Estimates, from a fitted model

compound | ML-estimated Debye θ [K]
NdAg2Sb7 | 207
Zr-Ta compound Zr0.11Ta0.89 | 244
Pb0.9Sn0.1S0.78Te0.22 | 188
YAsBi2 | 155
SPbBiO | 172
Ta-Fe compound TaFe3 | 377
lutetium nickel iridium silicide (LuNi0.646Ir0.034Si3.13) | 464
CNi3Ru | 404
rubidium cobalt arsenide (RbCo2As2) | 251
Ni0.02Co2.62GeS2 | 420
La2V2O7 | 459
Pr-Al-Ga compound PrAl2Ga2 [No. 164] | 315
iridium manganese oxide (Ir2Mn2O7) | 445
rhenium molybdenum carbide (Re0.57Mo0.43C) | 619
rubidium niobium zinc oxide (Rb3NbZn2O6) | 290
Gd3Fe5Cl12 | 209
niobium tantalum cesium selenide (NbTaCsSe) | 148
PtSb1.07Sn0.93 | 258
Ti3Zn4Sb4 | 302
ZrP13 | 377
niobium silicide (Nb2Si) | 484
YbBa2Sb2 | 166
BaRh6As4 | 302
KGd2Ag3Te5 | 163